formula & space group & theory & mass per unit volume [g/cm^3] \\
\hline
K$_{2}$Na$_{3}$Al$_{6}$Si$_{4}$Ru$_{3}$ & I$\bar{4}$ & ML-r2SCAN & 3.1 \\
indium hafnium tantalum nitride InHf$_{2}$TaN$_{4}$ & P6$_{3}$mc & ML-r2SCAN & 12 \\